Every entry in this file is a machine-learned estimate of what the listed functional would return, not a calculated or measured result. Some random noise has been added.

Q: What is the surrogate HSE06 interstitial detachment energy (cost of moving the added interstitial far from the cluster, all species neutral) for the complex formed when a single Cu interstitial joins the dopant-decorated vacancy C2V in α-Ge? A: 3.1 eV.
The surrogate HSE06 value of the complex binding energy for neutral defects (energy released on pairing) for the Na_i-Sn_Ge complex in zinc-blende SiGe (F-43m, ordered alloy structure) is 0.4 eV.
When the vacancy-centred Ga2V cluster in diamond cubic Si (Fd-3m) with an extra W atom between lattice sites attached is treated with surrogate HSE06, the interstitial binding energy (relative to the existing neutral cluster and a distant neutral interstitial, positive if bound) is 2.9 eV.
The surrogate HSE06 result for the total binding energy (energy released on assembling the neutral cluster from isolated neutral defects) of a cluster of two As and two Be substituted next to a vacancy in elemental silicon-I is 6.74 eV.
Evaluating the binding energy for neutral defects (isolated defects minus complex) for a pair made of an interstitial iron atom and fluorine on the germanium site (Fe_i–F_Ge) in zincblende Si0.5Ge0.5 (F-43m, chemically ordered alloy) with surrogate HSE06 gives 2.5 eV.
For reference, the surrogate HSE06 binding energy Eb (positive = bound) for neutral defects for the complex formed by substitutional zirconium and substitutional iron in diamond cubic silicon is about 1.8 eV.
Using surrogate HSE06, we find that the capture energy (drop in energy on adding one neutral interstitial to the neutral cluster) for Nb at an interstitial site held at a single Sb3V defect in Ge is 1.8 eV.
We report the surrogate HSE06 binding energy E_b (neutral defects, positive means attraction) for the gold-hafnium pair (Au_Ge–Hf_i) in zinc-blende SiGe (chemically ordered alloy) as 2.0 eV.
Evaluating the pairing energy (neutral pair from neutral constituents, energy cost of separating the pair) for the (Zn(Si) + Cᵢ) complex in elemental silicon with surrogate HSE06 gives 1.9 eV.
The entry for a single Ru interstitial attached to the vacancy-dopant cluster Se3V in diamond-cubic Ge (Fd-3m) records the surrogate HSE06 trap binding energy (last interstitial only, all species neutral, positive if trapped) as about 1.6 eV.
Surrogate HSE06 | the F–Zr complex (F_Ge–Zrᵢ) in zinc-blende SiGe (ordered alloy structure) | binding energy E_b (neutral defects, positive if bound) | 2.76 eV
We report the surrogate HSE06 interstitial binding energy (relative to the existing neutral cluster and a distant neutral interstitial, positive if bound) for the P4V cluster in germanium with an extra Au atom between lattice sites attached as 4.08 eV.
Here the total binding energy (neutral cluster relative to all its separate neutral parts, positive if bound) for a vacancy whose nearest neighbours include one Te and two Ga in diamond cubic elemental silicon (Fd-3m, #227) is given by surrogate HSE06 as about 5.3 eV.
For α-germanium containing one Ti atom in an interstitial position attached to a vacancy with three B on neighbouring lattice sites, we find the surrogate HSE06 interstitial binding energy (relative to the existing neutral cluster and a distant neutral interstitial, positive if bound) to be about 4.5 eV.
Result for In on Ge's site next to interstitial N in zinc-blende SiGe (F-43m, an ordered alloy), surrogate HSE06 level, pair binding energy for neutral pair from neutral constituents (> 0 is attractive): 1.4 eV.
Using surrogate HSE06, we find that the pairing energy (energy cost of separating the pair) for neutral pair from neutral constituents for a Li substitutional neighboring a Br substitutional in silicon is about 3.7 eV.
